Calculated results with some random noise added

Q: What does approximate r2SCAN give for Cl migration by the vacancy mechanism in Al2O3 (C2/m) (θ-phase, on O's site, paired with a vacancy of O, charge +1) (remark: At the highest saddle the closed shell isn't the lowest electronic state)?
A: The migration energy (along [0 1 0]) is 4.44 eV.

Task: estimate the approximate r2SCAN result for interstitial Ge diffusion in La2O3 (P-3m1) (hexagonal, charge 0) (remark: The lowest form's or the saddle's largest moves, in the smaller cell and then in HSE06, add up to over 0.8 Å, so HSE06's value is less sure).
Answer: rate-limiting migration barrier (within the (0 0 1) plane) 1.06 eV

Task: estimate the approximate r2SCAN result for mobile interstitial Cr, q = +3 in TiO2 (P42/mnm) (rutile, unpaired electrons: 3) (remark: By the program's test, r2SCAN's top is a crossing of two electronic states, and not a smooth saddle).
Answer: hopping barrier for long-range diffusion (along [0 0 1]) 1.56 eV

Q: What does approximate r2SCAN give for the interstitial Zn atom in the 0 charge state in wurtzite BeO?
A: The migration enthalpy (within the (0 0 1) plane) is 1.34 eV.